ML-r²SCAN+rVV10 with HSE06 band edges predicts that Pd(111) (Fm-3m) on a Ca2PI(10-14) (R-3m) substrate (remark: this method failed a lab check) has a Schottky barrier to the conduction band of 0.95 eV. ML-r²SCAN+rVV10 with HSE06 band edges predicts that NiSb2(101) (Pnnm) on a ZrO2(110) (P21/c) substrate (remark: this method failed a lab check) has a Schottky barrier to the conduction band of 1.98 eV. ML-r²SCAN+rVV10 with HSE06 band edges gives TiGa3(112) (I4/mmm) on an InSb(110) (F-43m) substrate (remark: this method failed a lab check) a Schottky barrier to the conduction band of -0.21 eV. ML-r²SCAN+rVV10 with HSE06 band edges predicts that Pm-3m ZrIr3(110) on Fm-3m KBr(100) (remark: this method failed a lab check) has a Schottky barrier to the conduction band of 1.65 eV.